Estimates from a network trained on simulations for materials that may not exist:

Calculations on yttrium oxyorthogermanate (C2/c, monoclinic) with ML-DD-r²SCANH with spin-orbit coupling yield a minimum direct energy gap less the fundamental gap with the dielectric-dependent hybrid DD-r²SCANH of 0.008 eV.
Calculations on Sr3Y4O9 (strontium yttrium oxide) (R3, rhombohedral) with ML-DD-r²SCANH yield a minimum direct energy gap less the fundamental gap with the dielectric-dependent hybrid DD-r²SCANH of 0.020 eV.
Calculations on Al5Te2P3O21 (P2_1/c, monoclinic) with ML-DD-r²SCANH with spin-orbit coupling yield a minimum direct energy gap less the fundamental gap with the dielectric-dependent hybrid DD-r²SCANH of 0.028 eV.
Calculations on Ba4SrGa4SnGeSe14 (P-1) with ML-DD-r²SCANH with spin-orbit coupling yield a minimum direct energy gap less the fundamental gap with the dielectric-dependent hybrid DD-r²SCANH of 0.068 eV.
Calculations on NaVN2 (sodium vanadium nitride) (I4/m, tetragonal) with ML-DD-r²SCANH yield a minimum direct energy gap less the fundamental gap with the dielectric-dependent hybrid DD-r²SCANH of 0.033 eV.
Calculations on Li10Zn4O9 (lithium zinc oxide) (P4_2/nmc, tetragonal) with ML-DD-r²SCANH yield a minimum direct energy gap less the fundamental gap with the dielectric-dependent hybrid DD-r²SCANH of 0.004 eV.
With ML-DD-r²SCANH with spin-orbit coupling, we obtain for Cu2SiSeO2 (Imm2, orthorhombic) a minimum direct energy gap less the fundamental gap with the dielectric-dependent hybrid DD-r²SCANH of 0.088 eV.
Calculations on HfTi2S6 (hafnium titanium sulfide) (P-31m, trigonal) with ML-DD-r²SCANH with spin-orbit coupling yield a minimum direct energy gap less the fundamental gap with the dielectric-dependent hybrid DD-r²SCANH of 0.439 eV.
With ML-DD-r²SCANH with spin-orbit coupling, we obtain for Ti2ZrN4 (Pnma) a minimum direct energy gap less the fundamental gap with the dielectric-dependent hybrid DD-r²SCANH of 0.011 eV.
Calculations on CsScTiO4 (cesium scandium titanium oxide) (F-43m, cubic) with ML-DD-r²SCANH with spin-orbit coupling yield a minimum direct energy gap less the fundamental gap with the dielectric-dependent hybrid DD-r²SCANH of 0.016 eV.
With ML-DD-r²SCANH, we obtain for Cs3In4Ag9F24 (cesium indium silver fluoride) (P2_1, monoclinic) a minimum direct energy gap less the fundamental gap with the dielectric-dependent hybrid DD-r²SCANH of 0.000 eV.
Calculations on Hf3TeSe2N3O3F15 (P-1, triclinic) with ML-DD-r²SCANH yield a minimum direct energy gap less the fundamental gap with the dielectric-dependent hybrid DD-r²SCANH of 0.007 eV.